Predictions of a model fitted to DFT for real and hypothetical materials (not first-principles results).

formula & space group & functional & estimated band gap [eV] \\
\hline
K$_7$BaNb$_2$W$_8$O$_{28}$ & Pm-3m & ML-hybrid DFT (HSE06) & 0.00 \\
NaB$_7$N$_7$(H$_2$PO$_2$) & P-1 & ML-hybrid DFT (HSE06) & 5.85 \\
YZn$_2$AuO$_4$ & P-3m1 & ML-GW (G0W0 from r²SCAN) & 2.75 \\
GdY$_3$O$_6$ & P-3 & ML-hybrid DFT (HSE06) & 5.71 \\
Ba$_2$GaB$_3$S$_2$O$_6$ & Imm2 & ML-hybrid DFT (HSE06) & 4.33 \\
Te$_3$Cl$_{10}$ & P1 & ML-DD-r²SCANH & 3.69 \\
Ca$_8$ZnInGa & Pmmn & ML-hybrid DFT (HSE06) & 0.00 \\
ordered La$_2$ScSb$_{1.5}$As$_{1.5}$ & Immm & ML-hybrid DFT (HSE06) & 0.00 \\
CaBi$_2$Ni$_2$O$_4$Se$_2$ & I4/mmm & ML-hybrid DFT (HSE06) & 1.04 \\
As$_2$O$_9$ & R32 & ML-DD-RSH-CAM with spin-orbit coupling & 7.09 \\
CaLaAgZnO$_4$ & P2/c & ML-hybrid DFT (HSE06) & 3.62 \\
BaNbO$_3$F & C2/m & ML-hybrid DFT (HSE06) & 5.18 \\
H$_8$In$_6$Te$_{11}$ & Cm & ML-HSE06+D3 & 1.37 \\
ZnSn$_2$O$_2$ & Pnnm & ML-hybrid DFT (HSE06) & 0.00 \\
KAgSnS$_2$ & C2/m & ML-hybrid DFT (HSE06) & 1.71 \\
SrSeF & C2/m & ML-hybrid DFT (HSE06) & 2.75 \\
SrMn$_4$P$_2$Pd$_2$O$_{16}$ & Cc & ML-DD-RSH-CAM with spin-orbit coupling & 2.71 \\
BaB$_2$C$_2$ & I4/mcm & ML-DD-r²SCANH with spin-orbit coupling & 0.73 \\
TlLiAgPS$_4$ & I-4 & ML-hybrid DFT (HSE06) & 2.75 \\
Mg2Te3 & C2/c & ML-hybrid DFT (HSE06) & 1.54 \\
NiSn$_3$Ge$_8$Te$_{12}$ & P1 & ML-hybrid DFT (HSE06) & 0.09 \\
Ge$_{31}$PTe$_{32}$S$_{16}$ & Cm & ML-HSEsol & 0.07 \\
ordered Hg$_{0.5}$Zn$_{0.5}$O & P2$_1$ & ML-hybrid DFT (HSE06) & 2.31 \\
AgAu$_4$I$_4$Cl & I2$_1$2$_1$2$_1$ & ML-DD-RSH-CAM with spin-orbit coupling & 3.24 \\
ZnCuGeTe4Cl & P21/c & ML-hybrid DFT (HSE06) & 1.31 \\
CuScSnO$_4$ & Imma & ML-hybrid DFT (HSE06) & 1.56 \\
AlTi$_3$O$_8$ & P-4m2 & ML-hybrid DFT (HSE06) & 0.00 \\
Ti3VCd12Br32 & I-4m2 & ML-hybrid DFT (HSE06) & 2.01 \\
MgCd$_4$Be$_3$Te$_8$ & P-4 & ML-hybrid DFT (HSE06) & 2.58 \\
Ga$_2$AlAsS$_3$ & Cm & ML-hybrid DFT (HSE06) & 1.92 \\
SnHf$_{11}$O$_{24}$ & P-1 & ML-hybrid DFT (HSE06) & 5.26 \\
LiGeSeS & P2$_1$ & ML-GW (G0W0 from r²SCAN) & 2.97 \\